## Y4N2S3 (Pnnm), (010) surface plane, from the bulk band edges
ML-r2SCAN results
ionisation energy: 5.12 eV

## CuIn2PSe2 (I-4m2), (001) surface plane, from the bulk band edges
ML-r²SCAN+rVV10 results
ionisation energy: 4.95 eV